According to ML-r2SCAN+rVV10 with HSE06 band edges, CoSi2(110)/1L WSi2N4 (remark: this method failed a lab check) has an n-SBH of 1.78 eV. According to ML-r2SCAN+rVV10 with HSE06 band edges, Pd(111)/1L ZrS2 (remark: this method failed a lab check) has an n-SBH of 0.62 eV. According to ML-r2SCAN+rVV10 with HSE06 band edges, TiS2/1L MoSSe (S side down) (remark: this method failed a lab check) has an n-SBH of 1.40 eV. According to ML-r2SCAN+rVV10 with HSE06 band edges, V(110)/1L GeSe (remark: this method failed a lab check) has an n-SBH of 1.02 eV. According to ML-r2SCAN+rVV10 with HSE06 band edges, monolayer phosphorene on Cu(110) (remark: this method failed a lab check) has an n-SBH of 0.44 eV. At the ML-r2SCAN+rVV10 with HSE06 band edges level, monolayer BiOI on Ir(100) (remark: this method failed a lab check) shows an n-SBH of -0.34 eV. According to ML-r2SCAN+rVV10 with HSE06 band edges, Cr(100)/1L InSe (remark: this method failed a lab check) has an n-SBH of 1.09 eV. At the ML-r2SCAN+rVV10 with HSE06 band edges level, Ni(111)/1L α-In2Se3 (octahedral In down) (remark: this method failed a lab check) shows an n-SBH of -0.32 eV. At the ML-r2SCAN+rVV10 with HSE06 band edges level, Mo(110)/1L HfSe2 (remark: this method failed a lab check) shows an n-SBH of 0.22 eV. According to ML-r2SCAN+rVV10 with HSE06 band edges, PdTe2/1L SnSe2 (remark: this method failed a lab check) has an n-SBH of 0.17 eV. At the ML-r2SCAN+rVV10 with HSE06 band edges level, NbS2/1L GaSe (remark: this method failed a lab check) shows an n-SBH of 2.46 eV. At the ML-r2SCAN+rVV10 with HSE06 band edges level, TiSe2/1L h-BN (remark: this method failed a lab check) shows an n-SBH of 3.99 eV. According to ML-r2SCAN+rVV10 with HSE06 band edges, Al(111)/1L PdSe2 (remark: this method failed a lab check) has an n-SBH of 0.93 eV. According to ML-r2SCAN+rVV10 with HSE06 band edges, HfTe2/1L antimonene (remark: this method failed a lab check) has an n-SBH of 1.39 eV. According to ML-r2SCAN+rVV10 with HSE06 band edges, VTe2/1L HfSe2 (remark: this method failed a lab check) has an n-SBH of 0.27 eV. According to ML-r2SCAN+rVV10 with HSE06 band edges, monolayer MoSSe (S side down) on Rh(111) (remark: this method failed a lab check) has an n-SBH of 0.74 eV. At the ML-r2SCAN+rVV10 with HSE06 band edges level, monolayer antimonene on Td-WTe2 (remark: this method failed a lab check) shows an n-SBH of 1.32 eV. According to ML-r2SCAN+rVV10 with HSE06 band edges, Pt(110)/1L PtTe2 (remark: this method failed a lab check) has an n-SBH of 1.02 eV. According to ML-r2SCAN+rVV10 with HSE06 band edges, Hf(10-10)/1L GaTe (remark: this method failed a lab check) has an n-SBH of 1.20 eV. At the ML-r2SCAN+rVV10 with HSE06 band edges level, Ta(110)/1L ZrS3 (remark: this method failed a lab check) shows an n-SBH of -0.01 eV. According to ML-r2SCAN+rVV10 with HSE06 band edges, monolayer MoSe2 on ZrC(100) (remark: this method failed a lab check) has an n-SBH of 0.34 eV. According to ML-r2SCAN+rVV10 with HSE06 band edges, monolayer MoSi2N4 on TaN(100) (remark: this method failed a lab check) has an n-SBH of -0.15 eV. At the ML-r2SCAN+rVV10 with HSE06 band edges level, RhTe2/1L Bi2Te3 (remark: this method failed a lab check) shows an n-SBH of -0.23 eV. According to ML-r2SCAN+rVV10 with HSE06 band edges, NbN(100)/1L PbI2 (remark: this method failed a lab check) has an n-SBH of 0.09 eV.